# Output of a DFT surrogate for real and hypothetical materials (not simulated directly)

Task: estimate the ML-DFT (r2SCAN) result for the (11-20) surface of MgHf(SO4)3 (R3c) (from the bulk band edges).
Answer: ionization potential (IP) 10.01 eV